Estimates from a network trained on simulations for known or invented materials:

ML-r2SCAN+rVV10 predicts that Zn$_{4}$CdTe$_{4}$S in I-4 has a predicted minimum direct band gap with spin-orbit coupling of 1.48 eV. ML-HSE06 gives ThHf$_{2}$Se$_{6}$ in C2/m a predicted minimum direct band gap with spin-orbit coupling of 1.79 eV. ML-r2SCAN+rVV10 predicts that Ca$_{3}$Cs$_{8}$Fr$_{4}$Br$_{18}$ in R-3c has a predicted minimum direct band gap with spin-orbit coupling of 4.46 eV. ML-HSE06 gives PtAlI2Cl2 in C2 a predicted minimum direct band gap with spin-orbit coupling of 1.98 eV. ML-GW (G0W0@r2SCAN) gives Ca$_{4}$ZnTe$_{5}$ in I4/mmm a predicted minimum direct band gap with spin-orbit coupling of 2.00 eV. ML-r2SCAN+rVV10 gives Cs2Th2Se5 in Cmc21 a predicted minimum direct band gap with spin-orbit coupling of 1.94 eV. ML-HSE06 predicts that TlRb$_{3}$Sb$_{2}$Se$_{6}$ in C2/m has a predicted minimum direct band gap with spin-orbit coupling of 1.36 eV. ML-r2SCAN predicts that Al$_{2}$Zn$_{2}$O$_{5}$ in Pmc2$_{1}$ has a predicted minimum direct band gap with spin-orbit coupling of 2.84 eV. ML-HSE06 predicts that WBa$_{3}$N$_{4}$ in C2/c has a predicted minimum direct band gap with spin-orbit coupling of 2.93 eV. ML-GW (G0W0@r2SCAN) predicts that AlRaH$_{5}$ in Pna2$_{1}$ has a predicted minimum direct band gap with spin-orbit coupling of 5.06 eV. ML-HSE06 gives CuLaF$_{5}$ in C2/c a predicted minimum direct band gap with spin-orbit coupling of 4.89 eV. ML-r2SCAN gives Eu2HoMo3I2BrO12 in C2/m (remark: 4f levels left out) a predicted minimum direct band gap with spin-orbit coupling of 0.30 eV.